Estimated by a model fitted to DFT

Pmmn TaNi3(001) on P4/nmm BiOI(001) by ML-r2SCAN+rVV10 (remark: this method failed a lab check: work of separation) → work of separation 0.83 J/m²
Ir3Si(110)/Ni(100) by ML-r2SCAN+rVV10 → work of separation 5.17 J/m²